Machine-learning estimates for real and hypothetical materials (not simulated directly)

Calculations on Cs3RbNa4As8S24 (#15) with ML-r2SCAN yield an ε_elec from r2SCAN of 4.2. With ML-HSE06, we obtain for Al2(CN2)3 (R-3c) an optical permittivity ε_opt of 3.6. Calculations on LiLaO2 (#194) with ML-HSE06 yield an optical permittivity ε_opt of 3.5. With ML-r2SCAN, we obtain for Cs2Li4Ca3P4 (#166) an optical permittivity ε_opt of 5.8.